# Learned estimates of DFT results for known or invented materials

When hexagonal Mg(0001) on cubic CaO(100) is calculated with ML-r²SCAN+rVV10 (remark: this method failed a lab check), the work of separation is 0.6 J/m2. When Fm-3m HfN(100) on P-4m2 Ga2AsP(100) [zincblende (110)] is calculated with ML-r²SCAN+rVV10 (remark: this method failed a lab check), the work of separation is 1.7 J/m2. When α-Th(111) on cubic TiC(100) is calculated with ML-r²SCAN+rVV10 (remark: this method failed a lab check), the work of separation is 2.8 J/m2. We ran ML-r²SCAN+rVV10 on marcasite-type CuSe₂(010) on hexagonal AlN(112̄0) (remark: this method failed a lab check) and found that its work of separation is 0.7 J/m2. When P63/mmc Mg(0001) on Fd-3m MgAl2O4(111) is calculated with ML-r²SCAN+rVV10 (remark: this method failed a lab check), the work of separation is 2.0 J/m2. When trigonal MgBe₂N₂(0001) on foordite SnNb₂O₆(100) is calculated with ML-r²SCAN+rVV10 (remark: this method failed a lab check), the work of separation is 0.4 J/m2. We ran ML-r²SCAN+rVV10 on orthorhombic InBr(010) on trigonal Sm₂O₂S(0001) (remark: this method failed a lab check) and found that its work of separation is 0.4 J/m2. When Fm-3m Rb2TeCl6(111) on P-3m1 CaMg2As2(0001) is calculated with ML-r²SCAN+rVV10 (remark: this method failed a lab check), the work of separation is 0.4 J/m2. We ran ML-r²SCAN+rVV10 on P-6m2 TaN(10-10) on Pnma Ba3GeO(010) (remark: this method failed a lab check) and found that its work of separation is 1.3 J/m2. When orthorhombic ScGe₂(010) on tetragonal CdGeAs₂(110) is calculated with ML-r²SCAN+rVV10 (remark: this method failed a lab check), the work of separation is 1.5 J/m2. When Pm-3m TbZn(110) on F-43m AlP(110) is calculated with ML-r²SCAN+rVV10 (remark: this method failed a lab check), the work of separation is 2.2 J/m2. We ran ML-r²SCAN+rVV10 on tetragonal Th₂N₂Te(102) on orthorhombic Y₃TaO₇(110) (remark: this method failed a lab check) and found that its work of separation is 1.5 J/m2. When cubic KMgF₃(110) on orthorhombic Ba₃P₄(010) is calculated with ML-r²SCAN+rVV10 (remark: this method failed a lab check), the work of separation is 0.6 J/m2. When orthorhombic BaB₂Se₆(001) on trigonal SrSb₂O₆(101̄2) is calculated with ML-r²SCAN+rVV10 (remark: this method failed a lab check), the work of separation is 0.5 J/m2. When cubic Mg₂Sn(110) on rhombohedral CdCl₂(0001) is calculated with ML-r²SCAN+rVV10 (remark: this method failed a lab check), the work of separation is 0.2 J/m2. We ran ML-r²SCAN+rVV10 on orthorhombic ScAlO₃(001) on B2 YAg(110) (remark: this method failed a lab check) and found that its work of separation is 2.3 J/m2. When orthorhombic InGaN₂(100) [wurtzite (11-20)] on tetragonal AgTaF₆(001) is calculated with ML-r²SCAN+rVV10 (remark: this method failed a lab check), the work of separation is 1.3 J/m2. When Td-WTe₂(001) on NaCl-type HoAs(100) is calculated with ML-r²SCAN+rVV10 (remark: this method failed a lab check), the work of separation is 0.5 J/m2. We ran ML-r²SCAN+rVV10 on orthorhombic TiGe₂(010) on 4H-CdBr₂(0001) [4H polytype] (remark: this method failed a lab check) and found that its work of separation is 0.2 J/m2. When anti-bixbyite Mg₃P₂(100) on rhombohedral TlErS₂(0001) is calculated with ML-r²SCAN+rVV10 (remark: this method failed a lab check), the work of separation is 0.5 J/m2. When P4/mmm Ba2Nb5O9(001) on F-43m CuI(110) is calculated with ML-r²SCAN+rVV10 (remark: this method failed a lab check), the work of separation is 0.5 J/m2. We ran ML-r²SCAN+rVV10 on P-3m1 La2O3(0001) on Fm-3m Mg2Ge(111) (remark: this method failed a lab check) and found that its work of separation is 0.9 J/m2. When P41212 SiO2(101) on Fm-3m BaO(100) is calculated with ML-r²SCAN+rVV10 (remark: this method failed a lab check), the work of separation is 1.7 J/m2. We ran ML-r²SCAN+rVV10 on orthorhombic Mo₂C(101) on rock-salt MgO(100) (remark: this method failed a lab check) and found that its work of separation is 1.3 J/m2. When F-43m ZnTe(110) on Ibam Ba2ZnBi2(010) is calculated with ML-r²SCAN+rVV10 (remark: this method failed a lab check), the work of separation is 0.5 J/m2. We ran ML-r²SCAN+rVV10 on orthorhombic LaRh(010) on C-type Ho₂O₃(110) (remark: this method failed a lab check) and found that its work of separation is 1.4 J/m2. We ran ML-r²SCAN+rVV10 on hexagonal V₂AlC(0001) on 4H SiC(0001)A (remark: this method failed a lab check) and found that its work of separation is 5.5 J/m2. We ran ML-r²SCAN+rVV10 on trigonal BaMg₂As₂(0001) on monoclinic SrBi₂O₄(100) (remark: this method failed a lab check) and found that its work of separation is 0.5 J/m2. We ran ML-r²SCAN+rVV10 on P-3m1 ThCu2P2(0001) on Cmcm YSi(010) (remark: this method failed a lab check) and found that its work of separation is 1.8 J/m2. We ran ML-r²SCAN+rVV10 on P63/mmc WSe2(0001) on Fm-3m LuS(100) (remark: this method failed a lab check) and found that its work of separation is 0.8 J/m2. When Cmce KO(110) on F-43m NdP(110) is calculated with ML-r²SCAN+rVV10 (remark: this method failed a lab check), the work of separation is 0.9 J/m2. We ran ML-r²SCAN+rVV10 on fcc Ni(111) on orthorhombic La₄O₄Se₃(110) (remark: this method failed a lab check) and found that its work of separation is 1.6 J/m2.